Q: What does ML-HSE06 + spin-orbit coupling give for the In0.9375Al0.0625As0.1875P0.8125/In0.25Al0.6875Ga0.0625As interface, coherently strained to (001)-oriented In0.25Ga0.75As (remark: this method failed a lab check)?
A: The hole barrier from In0.9375Al0.0625As0.1875P0.8125 into In0.25Al0.6875Ga0.0625As is 0.06 eV.

Task: estimate the ML-r2SCAN+rVV10 result for the Os(0001)–NaTaO3(001) interface (remark: this method failed a lab check).
Answer: interfacial work of separation 1.28 J/m^2

Task: estimate the ML-HSE06 on a learned potential's paths result for Mg vacancy (V_Mg) diffusion in MgSnN2 (R-3m) (ion charge: 2, path: the easiest).
Answer: diffusion barrier 2.09 eV

Q: What does an ML model of a dielectric-dependent hybrid + spin-orbit coupling give for the AgTaO3/KTaO3 interface, coherently strained to (001)-oriented LSAT (remark: this method failed a lab check)?
A: The electron barrier from AgTaO3 into KTaO3 is -0.19 eV.

Task: estimate the ML-r2SCAN result for glassy Mg0.48Si0.32Y0.1Ta0.1O0.94N0.38 (remark: a learned potential made the glass).
Answer: formation energy per atom (ΔEf) -2.44 eV/atom

Task: estimate the ML-r2SCAN+rVV10 result for Zr2SrAlO (P4/mmm).
Answer: predicted E_gap 0.00 eV

Task: estimate the ML-r2SCAN result for a (100)-oriented surface of TcRhGa2 (P4/mmm).
Answer: surface energy σ 1.90 J/m^2

Q: What does ML-r2SCAN+rVV10 give for RbKMg2Sb2 (P4mm)?
A: The electron effective mass m* is 0.261 m0.